In0.1875Ga0.8125As0.6875Sb0.3125/AlSb interface, coherently strained to (001)-oriented In0.5Al0.5As by ML-HSE06 with spin–orbit coupling (remark: this method failed a lab check) => conduction band lineup (AlSb measured from In0.1875Ga0.8125As0.6875Sb0.3125) 0.58 eV
Hg0.5Cd0.25Mg0.25Se/In0.25Al0.75As0.1875Sb0.8125 interface, coherently strained to (110)-oriented CdS0.75Te0.25 by ML-HSE06 with spin–orbit coupling (remark: this method failed a lab check) => conduction band lineup (In0.25Al0.75As0.1875Sb0.8125 measured from Hg0.5Cd0.25Mg0.25Se) 1.29 eV
InAlP (31.25% In)/GaAsP (62.5% P) interface, coherently strained to (001)-oriented GaAs by ML-HSE06 with spin–orbit coupling (remark: this method failed a lab check) => conduction band lineup (GaAs0.375P0.625 measured from In0.3125Al0.6875P) 0.22 eV
SiGe (75% Ge)/InAlP (62.5% In) interface, coherently strained to (001)-oriented Si0.875Ge0.125 by ML-HSE06 with spin–orbit coupling (remark: this method failed a lab check) => conduction band lineup (In0.625Al0.375P measured from Si0.25Ge0.75) 0.08 eV
InGaAs (81.25% In)/HgTe interface, coherently strained to (001)-oriented InP by ML-HSE06 with spin–orbit coupling (remark: this method failed a lab check) => conduction band lineup (HgTe measured from In0.8125Ga0.1875As) 0.11 eV
In0.9375Al0.0625As0.5625P0.4375/Al0.375Ga0.625As0.4375Sb0.5625 interface, coherently strained to (001)-oriented InP by ML-HSE06 with spin–orbit coupling (remark: this method failed a lab check) => conduction band lineup (Al0.375Ga0.625As0.4375Sb0.5625 measured from In0.9375Al0.0625As0.5625P0.4375) 0.75 eV
In0.375Al0.125Ga0.5As0.9375Sb0.0625/AlAsP (31.25% P) interface, coherently strained to (001)-oriented GaAs by ML-HSE06 with spin–orbit coupling (remark: this method failed a lab check) => conduction band lineup (AlAs0.6875P0.3125 measured from In0.375Al0.125Ga0.5As0.9375Sb0.0625) 0.15 eV
GaAs0.5625Sb0.4375/Al0.9375Ga0.0625As0.9375Sb0.0625 on Ge(110) by ML-HSE06 with spin–orbit coupling (remark: this method failed a lab check) => conduction band lineup (Al0.9375Ga0.0625As0.9375Sb0.0625 measured from GaAs0.5625Sb0.4375) -0.03 eV
Al0.75Ga0.25As0.5625Sb0.4375/InPSb (50% Sb) interface, coherently strained to (001)-oriented InP by ML-HSE06 with spin–orbit coupling (remark: this method failed a lab check) => conduction band lineup (InP0.5Sb0.5 measured from Al0.75Ga0.25As0.5625Sb0.4375) -0.59 eV
In0.625Ga0.375P0.625Sb0.375/Al0.625Ga0.375As0.75Sb0.25 interface, coherently strained to (110)-oriented AlAs0.5625Sb0.4375 by ML-HSE06 with spin–orbit coupling (remark: this method failed a lab check) => conduction band lineup (Al0.625Ga0.375As0.75Sb0.25 measured from In0.625Ga0.375P0.625Sb0.375) 0.38 eV
ZnS0.1875Te0.8125/Zn0.625Cd0.3125Mg0.0625Se on InAs0.5625P0.4375(001) by ML-HSE06 with spin–orbit coupling (remark: this method failed a lab check) => conduction band lineup (Zn0.625Cd0.3125Mg0.0625Se measured from ZnS0.1875Te0.8125) -0.73 eV
Si0.40625Ge0.59375/Si0.875Ge0.0625Sn0.0625 on Ge(110) by ML-HSE06 with spin–orbit coupling (remark: this method failed a lab check) => conduction band lineup (Si0.875Ge0.0625Sn0.0625 measured from Si0.40625Ge0.59375) -0.26 eV